Calculated results with some random noise added

Crystal & Space group & System & Method & Remark & Binding energy at E_F = the conduction band's bottom [eV] \\
\hline
monoclinic HfO2 & P21/c & Ca at a site normally held by Hf adjacent to Li at an interstitial site & approximate HSE06 & some electrons of Li_i(-1) may be the host's own & 0.13 \\